Machine-learning estimates, not calculations

formula	method	remark	separation work [J m⁻²]
Td-WTe2(001) on top of rhombohedral RbHoO2(10-11)	ML-r2SCAN+rVV10	this method failed a lab check: work of separation	0.3